Machine-learning estimates, not calculations

ML-r2SCAN meta-GGA run on Se2W (P63/mmc, hexagonal), H_i diffusion, bulk 2H, charge state -1 finished: migration barrier = 0.87 eV
estimated HSE06 hybrid DFT run on A-type La2O3, iron in an interstitial position next to an iodine-for-oxygen substitution (remark: shallow levels aren't counted) finished: Ec − ε(+1/-1) = 0.71 eV
ML-predicted HSE06 hybrid DFT run on C (Fd-3m, cubic), iron in an interstitial position next to hafnium on a lattice site (remark: shallow levels aren't counted) finished: ε(+1/0) − Ev = 3.59 eV
ML-predicted HSE06 hybrid DFT run on 3C-CSi (F-43m, cubic), copper in an interstitial position next to copper in an interstitial position finished: pairing energy (> 0 is attractive) for EF = Ev + Eg/2 = -0.15 eV